{"formula": "yttrium tantalum oxide YTa3O9", "sg": "Pnma", "case": "Mo substituting for Ta", "xc": "ML-r²SCAN with HSE06 band edges", "remark": "further charges may be stable", "transition level above valence band (+1/0) [eV]": 2.77}
{"formula": "KO6SeV", "sg": "P2_12_12_1", "case": "at T = 300 K", "xc": "ML-r²SCAN", "isotopically pure lattice thermal conductivity [W/(m K)]": 0.96}
{"formula": "β-AlGa0.5In0.5O3/β-Ga1.5Al0.5O3 heterojunction grown on β-Al1.5Ga0.5O3(−201)", "xc": "an ML model of a dielectric-dependent hybrid + spin-orbit coupling", "remark": "this method failed a lab check", "hole barrier from the first layer into the second [eV]": 0.35}
{"formula": "yttrium antimonide/zinc oxide (10-10)", "xc": "ML-r²SCAN", "interface energy [J/m²]": -1.89}
{"formula": "BrEuS", "sg": "P4/nmm", "case": "interstitial Br (Br_i) diffusion, path: the easiest", "xc": "ML-r²SCAN+rVV10 on a learned potential's paths", "migration barrier [eV]": 0.07}
{"formula": "vanadium monoboride/α-Ga2O3(11-20)", "xc": "ML-r²SCAN with HSE06 band edges", "remark": "this method failed a lab check", "electron barrier [eV]": 0.19}
{"formula": "W3Nb on amorphous ZrO2", "xc": "ML-r²SCAN", "remark": "a learned potential made the glass", "unrelaxed work of separation [J/m²]": 3.28}
{"formula": "MnAl (manganese aluminum)", "sg": "P4/mmm", "xc": "ML-r²SCAN", "remark": "without LO-TO splitting", "top optical phonon [cm-1]": 321}
{"formula": "Zn2Hf4N3", "sg": "P-3m1", "xc": "ML-r²SCAN", "shear modulus [GPa]": 92}
{"formula": "Li4P2S6", "sg": "P-3m1", "case": "Cr on S's site", "xc": "ML-HSE", "remark": "further charges may be stable", "transition level above valence band (+1/0) [eV]": 1.46}
{"formula": "actinium beryllium oxide Ac2Be2O5", "sg": "C2/c", "xc": "ML-r²SCAN", "estimated band gap [eV]": 4.90}
{"formula": "ruthenium phosphide Ru3P4", "sg": "P1", "xc": "ML-r²SCAN+rVV10", "estimated band gap [eV]": 0.00}
{"formula": "amorphous Zn59Al21Ga20 oxide", "xc": "ML-r²SCAN", "remark": "a learned potential made the glass", "static dielectric constant": 11.1}
{"formula": "cobalt monosilicide (100) [P2_13] grown on AlInN2(010) [Pmc2_1] [wurtzite (10-10)]", "xc": "ML-r²SCAN+rVV10", "remark": "this method failed a lab check", "work of separation [J/m²]": 2.39}
{"formula": "stack with a mixed oxide of niobium (75%) and cerium (25%) between amorphous SiO2 and amorphous HfO2", "xc": "ML-r²SCAN", "remark": "a learned potential made the glass; this method failed a lab check; the HfO2 is largely crystalline", "threshold shift [V]": -0.384}
{"formula": "As7Co7In2Te10Zn7", "sg": "R3m", "xc": "ML-HSE06+D3", "energy of formation [eV/atom]": -0.28}
{"formula": "Ti8N5", "sg": "C2/m", "case": "(40-3) surface", "xc": "ML-RPBE", "adsorption energy of OH by RPBE [eV]": -1.94}
{"formula": "B7H13N3", "sg": "P-1", "xc": "ML-r²SCAN+rVV10", "hole mass [m_e]": 7.4}
{"formula": "La3ZnAlSe7", "sg": "P63", "case": "La on Zn's site, in the growth that favours it most", "xc": "ML-r²SCAN with HSE06 band edges", "remark": "further charges may be stable", "formation energy with Fermi level in mid gap [eV]": 1.69}
{"formula": "Ge3NSr4Te2(11-1) slab", "sg": "P2_1/m", "xc": "ML-r²SCAN+rVV10", "work function [eV]": 3.30}
{"formula": "Fr2PuI6", "sg": "Amm2", "xc": "ML-r²SCAN+U+rVV10", "mean electron mass [m_e]": 10.4}
{"formula": "Gd2GeLi2Pt2", "sg": "P312", "xc": "ML-r²SCAN", "phonon-limited resistivity at 300 K [μΩ cm]": 67}
{"formula": "a-SiTaAlOxNy (Si:Ta:Al = 58:38:4, O:N = 90:10)", "xc": "ML-r²SCAN", "remark": "a learned potential made the glass", "formation energy [eV/atom]": -2.70}
{"formula": "Ca3Mg2Bi2 intermetallic", "sg": "Immm", "case": "neutral Bi vacancy defect, bismuth-rich environment", "xc": "ML-r²SCAN+rVV10", "defect formation energy [eV]": 3.03}